1. Cd2Si2As3Sb (C2): an ML model of an optimally tuned hybrid with spin-orbit coupling predicted band gap 1.03 eV
2. Pd-Pt-Ag-Cu compound PdPt2Ag12Cu21 (#164), (0001) face: ML-RPBE adsorption energy of H by RPBE 0.02 eV
3. KBa3US6 (R-3c), neutral Ba vacancy, Ba-rich: ML-r²SCAN formation energy 6.61 eV
4. YPd3 deposited on Si(001), with Al segregation: ML-r²SCAN interface energy 0.00 J/m²
5. scandium(III) selenide (Sc2Se3) (#70), Sb(Se) center: ML-r2SCAN with HSE06 band edges (remark: further charges may be stable) transition level above valence band (0/-1) 0.64 eV
6. Sr3Ga3SbGe2O14 (#50), W(Sb) center: ML-HSE (remark: further charges may be stable) transition level above valence band (0/-1) 4.72 eV
7. amorphous Ta62Si27Sc11 oxide: ML-r²SCAN (remark: a learned potential made the glass) formation energy -2.99 eV/atom
8. NbTe2 deposited on 4H-SiC(0001): ML-r2SCAN with HSE06 band edges (remark: this method failed a lab check) electron barrier 0.60 eV
9. amorphous MgGeAsTe (atomic ratio Mg:Ge:As:Te = 18:29:16:37): ML-HSE (remark: a learned potential made the glass) predicted gap without tail states 1.68 eV
10. Au(110) contact to SnO monolayer: ML-r2SCAN+rVV10 unrelaxed work of separation 1.25 J/m²
11. lanthanum rhodium hydride (La4RhH12) (#229): ML-r²SCAN formation energy -0.62 eV/atom
12. sodium copper sulfide (NaCuS2) (#58), neutral V(S) center, S-rich chemical potentials: ML-r²SCAN formation energy 1.24 eV